Approximate values from a learned model for real and hypothetical materials.

1. Ra3Ir2O7 [Cmc21], Mn on Ir's site: ML-r2SCAN with HSE06 band edges (remark: further charges may be stable) (0/-) acceptor level above the valence band 1.05 eV